Approximate values: calculated results with some random noise added.

The table lists the approximate r²SCAN energy relative to the main interface site (in place of As, in the fourth atomic layer of GaAs) for P replacing As at the interface between In0.25Ga0.75As and the GaAs(001) substrate (1.56×10¹⁴ atoms/cm²) as about -0.01 eV.
Based on approximate HSE, the energy relative to the main interface site (in place of Si, in the interior of Si) for Bi_Ge or Bi_Si at the Si0.5Ge0.5/Si(001) interface (1.69×10¹⁴ atoms/cm²) (remark: the alloy is an ordered stand-in) is estimated at -0.02 eV.
Going by approximate HSE, the energy relative to the main interface site (in place of Si, in the interior of Si0.5Ge0.5) for Zn_Ge or Zn_Si at the Si0.5Ge0.5/Si(111) interface (1.95×10¹⁴ atoms/cm²) (remark: the alloy is an ordered stand-in) should be 0.0 eV.
The value we adopt for the approximate r²SCAN energy relative to the main interface site (as an interstitial, in the interior of Ge) of Cu in an interfacial interstitial site of the GaAs/Ge(001) heterostructure (1.55×10¹⁴ atoms/cm²) (remark: another sort of site lies lower) is 0.04 eV.
Estimated energy relative to the main interface site (in place of Ge, in the first atomic layer of Si0.5Ge0.5) for Pb in place of Ge or Si at the interface of Si0.5Ge0.5 on Ge(001) (1.55×10¹⁴ per cm²) (remark: the alloy is an ordered stand-in) (approximate r²SCAN): 0.03 eV.
As for Sn in place of Ge or Si at the interface of Si0.5Ge0.5 on Si(110) (1.19×10¹⁴ per cm²) (remark: the alloy is an ordered stand-in), the energy relative to the main interface site (in place of Ge, in the interior of Si0.5Ge0.5) with approximate r²SCAN comes out at 0.08 eV.
This section concerns P_Ge or P_Si at the Si0.5Ge0.5/Si(001) interface (1.69×10¹⁴ atoms/cm²) (remark: the alloy is an ordered stand-in), whose energy relative to the main interface site (in place of Ge, in the interior of Si0.5Ge0.5) in approximate HSE is about 0.08 eV.
Going by approximate r²SCAN, the energy relative to the main interface site (in place of Al, in the interior of In0.5Al0.5As) for boron incorporated on aluminum, gallium or indium sites at the interface between In0.5Al0.5As and the In0.5Ga0.5As(001) substrate (1.44×10¹⁴ atoms/cm²) should be about 0.10 eV.
Result for Mn in place of Ga at the interface of InAs on GaSb(001) (1.33×10¹⁴ per cm²), approximate r²SCAN level, energy relative to the main interface site (in place of Ga, in the eighth atomic layer of GaSb): 0.00 eV.
In this work, the energy relative to the main interface site (in place of Al, in the interior of In0.5Al0.5P) for cadmium incorporated on aluminum, gallium or indium sites at the interface between In0.5Al0.5P and the In0.5Ga0.5P(001) substrate (1.55×10¹⁴ atoms/cm²) at the approximate r²SCAN level is about 0.1 eV.
